Within ML-r2SCAN and HSE06, La6Cr2CdHgS14 [#173] is found to have an optical birefringence of 0.029. Within ML-r2SCAN, of the electrons alone, at long wavelengths, Li2TiSe3 [#2] is found to have an optical birefringence of 0.819. KBrP [Fmm2] was studied in ML-HSEsol, of the electrons alone, at long wavelengths, where its optical birefringence equals 0.167. Within ML-r2SCAN meta-GGA, RbTlO [#12] is found to have an optical birefringence of 0.202. Within ML-r2SCAN and r2SCAN+rVV10, Li3AlSiAs4 [#5] is found to have an optical birefringence of 0.345. GdGeNbO6 [#102] was studied in ML-r2SCAN meta-GGA, where its optical birefringence equals 0.097. Within ML-HSE06 hybrid DFT, MgZnSbF [#129] is found to have an optical birefringence of 0.569. Within ML-HSE06 hybrid DFT, RbBi3S4Cl4O12 [#2] is found to have an optical birefringence of 0.131. Within ML-r2SCAN and HSE06, Sr2HgF6 [Cmce] is found to have an optical birefringence of 0.014. potassium tetraoxorhenate(VII) [#141] was studied in ML-HSE06 hybrid DFT, where its optical birefringence equals 0.012. Na4HgI6 [P4/mnc] was studied in ML-r2SCAN and r2SCAN+rVV10, where its optical birefringence equals 0.068. Within ML-r2SCAN meta-GGA, La6TiS8(PS4)2 [#5] is found to have an optical birefringence of 0.055.